ML estimates for materials that may not exist (not simulated directly).

With ML-hybrid DFT (HSE06), we obtain for amorphous Al31La26Si23Ta20 oxide (remark: a learned potential made the glass) an estimated gap with tail states of 5.37 eV.